These calculated values have been blurred a little, so none is exact

{"compound": "corundum aluminium oxide", "space_group": "R-3c", "system": "Pt hopping between interstitial positions, charge state 0", "method": "approximate DFT (r2SCAN)", "remark": "r2SCAN's barrier changed by +0.32 eV from the smaller supercell to the larger, so it may not be converged in the cell's size", "migration barrier for 3D diffusion [eV]": 1.48}
{"compound": "β-silicon nitride", "space_group": "P6_3/m", "system": "Sb hopping between interstitial positions, charge state +1", "method": "approximate DFT (r2SCAN)", "Em along [0 0 1] [eV]": 0.57}
{"compound": "zinc-blende indium(III) phosphide", "space_group": "F-43m", "system": "Sn hopping between interstitial positions, charge state 0", "method": "approximate DFT (r2SCAN)", "migration barrier for 3D diffusion [eV]": 1.6}
{"compound": "bulk 2H-tungsten disulphide", "space_group": "P6_3/mmc", "system": "Co hopping between interstitial positions, charge state +1, unpaired electrons: 2", "method": "approximate hybrid DFT (HSE06)", "migration energy in the (0 0 1) plane [eV]": 0.58}
{"compound": "Si2N2O", "space_group": "Cmc21", "system": "Ni migration by the interstitial mechanism, orthorhombic, charge 0", "method": "approximate hybrid DFT (HSE06)", "Em along [0 0 1] [eV]": 0.95}
{"compound": "zinc-blende boron nitride", "space_group": "F-43m", "system": "Br hopping between interstitial positions, charge state -1", "method": "approximate hybrid DFT (HSE06)", "migration barrier for 3D diffusion [eV]": 4.86}
{"compound": "tetragonal strontium titanium oxide", "space_group": "I4/mcm", "system": "Na hopping between interstitial positions, charge state +1", "method": "approximate DFT (r2SCAN)", "migration barrier for 3D diffusion [eV]": 0.81}
{"compound": "HfO2", "space_group": "P21/c", "system": "Br migration by the interstitial mechanism, monoclinic, charge -1", "method": "approximate DFT (r2SCAN)", "remark": "The r2SCAN search in 240 sites also met a path whose top is at only about 1.2 eV", "migration energy in the (1 0 0) plane [eV]": 1.1}
{"compound": "SiC", "space_group": "P63mc", "system": "Mo migration by the interstitial mechanism, 4H, charge 0", "method": "approximate hybrid DFT (HSE06)", "remark": "The lowest form's or the saddle's largest moves, in the smaller cell and then in HSE06, add up to over 0.8 Å, so HSE06's value is less sure; If the spin changes on the way, to 2 unpaired electrons, the barrier in r2SCAN could be as low as 3.34 eV", "migration energy in the (0 0 1) plane [eV]": 3.39}
{"compound": "rutile germanium oxide", "space_group": "P4_2/mnm", "system": "In hopping between interstitial positions, charge state +3", "method": "approximate hybrid DFT (HSE06)", "remark": "In r2SCAN a form with the displaced host atom further from the guest, or the host further rearranged, lies up to 0.5 eV below the lowest compact form", "Em along [0 0 1] [eV]": 0.65}
{"compound": "ordered zinc-blende InGaAs2", "space_group": "P-4m2", "system": "La hopping between interstitial positions, charge state +3", "method": "approximate DFT (r2SCAN)", "migration energy in the (0 0 1) plane [eV]": 0.8}
{"compound": "rhombohedral lanthanum aluminum oxide", "space_group": "R-3c", "system": "Si hopping between interstitial positions, charge state 0", "method": "approximate DFT (r2SCAN)", "remark": "r2SCAN's barrier changed by -0.34 eV from the smaller supercell to the larger, so it may not be converged in the cell's size", "migration barrier for 3D diffusion [eV]": 1.72}
{"compound": "zinc-blende gallium(III) phosphide", "space_group": "F-43m", "system": "diffusion of P-site S via P vacancies, charge state +2", "method": "approximate DFT (r2SCAN)", "remark": "The guest and the vacancy have formal charges of one sign, so they may repel, and be kept together only by the definition", "migration barrier for 3D diffusion [eV]": 2.68}
{"compound": "ordered crystalline IGZO", "space_group": "P2/m", "system": "Ar hopping between interstitial positions, charge state 0", "method": "approximate DFT (r2SCAN)", "Em along [0 1 0] [eV]": 0.93}
{"compound": "zinc-blende ZnSe", "space_group": "F-43m", "system": "diffusion of Se-site Cl via Se vacancies, charge state +3", "method": "approximate hybrid DFT (HSE06)", "remark": "The guest and the vacancy have formal charges of one sign, so they may repel, and be kept together only by the definition", "migration barrier for 3D diffusion [eV]": 1.57}
{"compound": "wurtzite aluminum nitride", "space_group": "P6_3mc", "system": "Ru hopping between interstitial positions, charge state +1, unpaired electrons: 1", "method": "approximate DFT (r2SCAN)", "remark": "r2SCAN's barrier changed by +0.38 eV from the smaller supercell to the larger, so it may not be converged in the cell's size; The lowest form's or the saddle's largest moves, in the smaller cell and then in HSE06, add up to over 0.8 Å, so HSE06's value is less sure", "migration energy in the (0 0 1) plane [eV]": 1.52}